Estimates, from a fitted model

For each compound: ML-estimated static dielectric constant ε_s; ML-estimated thermal conductivity [W/(m K)]; ML-estimated fundamental gap [eV]; ML-estimated melting point T_m [kelvins]; ML-estimated highest optical phonon frequency [wavenumbers]
Ba₂HoNbCe₀.₀₁₈O₅.₁₃₄S₀.₉₀₆ | 32 2.2 2.73 2182 767
CaSn₀.₃Ti₀.₇O₃ | 90 2.5 3.40 2022 787
Na₂IrSe₃ | 12 1.8 0.98 1104 219
Mn₂YbTaO₆ | 25 2.9 2.46 2043 741
ScCrS3 | 17 2.6 1.00 1613 381
K3Li3Co5F16 | 6.8 2.6 4.58 1122 544
ScTaNi₂O₆ | 16 5.0 3.21 2238 782
ErH₃Br₂O₇ | 7.6 1.3 4.63 672 1935